Estimates, from a fitted model

compound | ML-estimated characteristic Debye temperature [K]
thulium chromium silicide TmCr6Si6, 630
YGaCo3 intermetallic (Pm-3m), 360
Ba0.4Sr0.6Pb3 intermetallic, 130
lutetium selenide Lu2Se3 (R-3c), 220
neodymium scandium oxide Nd3Sc5O12, 550
LaAl2Ni intermetallic, 340
CuPt2Te3.91S0.09, 180
LaMn6Sn6 intermetallic, 290